# Learned estimates of DFT results for possibly hypothetical materials (not calculations)

When ZnS(001) contacted by La3Se4 is calculated with ML-r2SCAN with HSE06 band edges (remark: this method failed a lab check), the E_c − E_F at the interface is 0.87 eV.

We ran ML-r2SCAN with HSE06 band edges on CdSe(0001) contacted by LaTe (remark: this method failed a lab check) and found that its E_c − E_F at the interface is -0.50 eV.

We ran ML-r2SCAN with HSE06 band edges on VNi3 on InAlAs2(001) (remark: this method failed a lab check) and found that its E_c − E_F at the interface is 0.62 eV.

We ran ML-r2SCAN with HSE06 band edges on Ge(110) contacted by Ti4P3 (remark: this method failed a lab check) and found that its E_c − E_F at the interface is 0.54 eV.

When Ti2Pd on InP(001) is calculated with ML-r2SCAN with HSE06 band edges (remark: this method failed a lab check), the E_c − E_F at the interface is 0.29 eV.

We ran ML-r2SCAN with HSE06 band edges on Si(110) contacted by Cu2Sb (remark: this method failed a lab check) and found that its E_c − E_F at the interface is 0.58 eV.

We ran ML-r2SCAN with HSE06 band edges on diamond(110) contacted by SnP3 (remark: this method failed a lab check) and found that its E_c − E_F at the interface is 3.96 eV.

When CoSb on Ge(110) is calculated with ML-r2SCAN with HSE06 band edges (remark: this method failed a lab check), the E_c − E_F at the interface is 0.59 eV.